Estimated by a model fitted to DFT

formula, system, method, binding energy (positive if they attract) (Re_In(0) + Ta_In(0) → Re_In–Ta_In(0)) [eV]
zinc blende indium monophosphide, rhenium substituting for indium complexed with tantalum substituting for indium, estimated HSE06 hybrid DFT, 0.32